Surrogate-model predictions

formula & space group & system & functional & remark & result \\
\hline
bixbyite In2O3 & - & Ca_In substitution next to a hafnium atom occupying an indium site & estimated HSE06 & - & binding energy for all-neutral constituents 2.53 eV \\
alpha-Al2O3 & R-3c & 1NN complex of the Sr-on-Al substitution with the O vacancy & surrogate HSE06 & shallow levels aren't counted & charge transition level (-1/-2) below the conduction band minimum 0.15 eV \\
hexagonal La2O3 & P-3m1 & C on the La site paired with a Cl atom at an interstitial site & ML-HSE06 & - & fixed-charge binding energy for C_La(-5) + Cl_i(-1) → C_La–Cl_i(-6) 0.55 eV \\
zinc-blende ZnS & F-43m & substitutional Ag on the Zn site directly beside Li occupying one Zn site & surrogate HSE06 & - & complex binding energy with E_F at the conduction band's bottom -0.4 eV \\